Machine-learning estimates, not calculations

1. α-Ta(111) on a tetragonal NbAs(001) substrate: ML-r²SCAN+rVV10 W_sep 4.61 J/m²
2. phase III KNO3(11-20) on a cubic HfO2(111) substrate: ML-r²SCAN+rVV10 W_sep 0.61 J/m²
3. hexagonal Tc(10-10) on a monoclinic NbAs2(20-1) substrate: ML-r²SCAN+rVV10 W_sep 3.56 J/m²
4. fcc Co(110) on a rhombohedral Ti8C5(01-12) substrate: ML-r²SCAN+rVV10 W_sep 3.55 J/m²